These calculated values have been blurred a little, so none is exact

monoclinic HfO2 (space group P21/c), lanthanum at a hafnium site paired with zirconium replacing a hafnium atom; approximate HSE06; 0/-1 charge-state transition energy above the VBM 0.84 eV